A fitted model's guesses for materials that may not exist.

crystal  method  remark  result
β-Al0.25In0.25Ga1.5O3–β-Ga1.75In0.25O3 heterointerface (substrate: β-Al1.25Ga0.75O3(010))  an ML model of a dielectric-dependent hybrid + spin-orbit coupling  this method failed a lab check  conduction band discontinuity ΔEc (positive if higher in β-In0.25Ga1.75O3) -0.24 eV
SrGe0.75Zr0.25O3–AgNbO3 heterointerface (substrate: LSAT(001))  an ML model of a dielectric-dependent hybrid + spin-orbit coupling  this method failed a lab check  conduction band discontinuity ΔEc (positive if higher in AgNbO3) -1.79 eV